Surrogate-model predictions

Q: What does estimated hybrid DFT (HSE06) give for the F(C)–Sb(C) pair in 4H-silicon carbide?
A: The Eb (F(C)[+1] + Sb(C)[+1] ⇌ (F(C)–Sb(C))[+2], energy cost of separating the pair) is 0.97 eV.